Machine-learning estimates, not calculations

HfO2 (space group P21/c), Fe diffusing interstitially, monoclinic, charge state 0; ML-estimated DFT (r2SCAN); migration barrier 2.31 eV